Estimates from a network trained on simulations for real and hypothetical materials.

ML-r2SCAN+rVV10 gives the rhodium(111)/ditantalum boride (101) interface (remark: this method failed a lab check) a work of separation of 5.51 J/m².
ML-r2SCAN+rVV10 gives Pb(001) on Sr-ended SrZrO3(101) (orthorhombic perovskite structure) (remark: this method failed a lab check) a work of separation of 0.53 J/m².
ML-r2SCAN+rVV10 predicts that the iridium(001)/dinickel silicide (100) interface (remark: this method failed a lab check) has a work of separation of 4.70 J/m².
ML-r2SCAN+rVV10 predicts that the CuPd(110)/Si-terminated pentamolybdenum trisilicide (110) interface (remark: this method failed a lab check) has a work of separation of 3.51 J/m².
ML-r2SCAN+rVV10 gives Nb(110) on MgB-ended MgB2(10−14) (aluminium diboride structure) (remark: this method failed a lab check) a work of separation of 3.35 J/m².
ML-r2SCAN+rVV10 gives the calcium(001)/TiO2-terminated strontium titanate (001) interface (remark: this method failed a lab check) a work of separation of 2.31 J/m².
ML-r2SCAN+rVV10 gives the antimony(0001)/Ti-terminated pentatitanium trisilicide (0001) interface (remark: this method failed a lab check) a work of separation of 1.94 J/m².
ML-r2SCAN+rVV10 predicts that the CuPd(110)/rhenium trioxide (110) interface (remark: this method failed a lab check) has a work of separation of 0.78 J/m².
ML-r2SCAN+rVV10 gives the silver(001)/dinickel boride (101) interface (remark: this method failed a lab check) a work of separation of 2.73 J/m².
ML-r2SCAN+rVV10 gives the zirconium(0001)/tantalum carbide (001) interface (remark: this method failed a lab check) a work of separation of 3.61 J/m².
ML-r2SCAN+rVV10 predicts that the aluminum(001)/rhodium silicide (001) interface (remark: this method failed a lab check) has a work of separation of 2.45 J/m².
ML-r2SCAN+rVV10 predicts that Cd(0001) on HfO2(210) (polar orthorhombic hafnia structure) (remark: this method failed a lab check) has a work of separation of 0.74 J/m².